A fitted model's guesses for known or invented materials (not simulated directly)

crystal, symmetry, method, valence-band separation Ev1 − Ev2 [eV]
Ca6Cr4O26Rb9Sb3, P2_13, ML-r²SCAN, 0.003
Cd2LaNaS3SnTe2, P-1, ML-r2SCAN+rVV10, 0.465
MgO3Si, P2_1/m, ML-r2SCAN+rVV10, 0.092
Cu4Hf3Mg4O42Te9Zn3, P-1, ML-r²SCAN, 0.012
Bi6Ca2Se9Sr19Te3, I-4m2, ML-r2SCAN+rVV10, 0.000
C4HgMgN4S4, I-4, ML-r²SCAN, 0.012
AgF6P, P4_2/mcm, ML-r²SCAN, 0.000
Sc3InO6, Cmc21, ML-r²SCAN, 0.084
HfS5Sc2, Cmcm, ML-r2SCAN+rVV10, 0.328
C10H17OCl, P1, ML-r2SCAN+rVV10, 0.139
As2CaO6, Cc, ML-r²SCAN, 0.044
Cl9PbRb4Tl3, P-1, ML-r2SCAN+rVV10, 0.095